Learned estimates of DFT results for materials that may not exist (not simulated directly)

We ran ML-r2SCAN+rVV10 and r2SCAN on tetragonal OSe4Sr5 (space group I4/mmm) and found that its Fröhlich α (holes) is 3.1.
We ran ML-r2SCAN meta-GGA on trigonal F3Lu (space group P-3c1) and found that its Fröhlich α (holes) is 12.
When tetragonal F10Mg3Rb4 (space group I4/mmm) is calculated with ML-r2SCAN meta-GGA, the Fröhlich α (holes) is 16.
We ran ML-r2SCAN meta-GGA on BaYCuSeS2 (space group Cmcm) and found that its Fröhlich α (holes) is 2.0.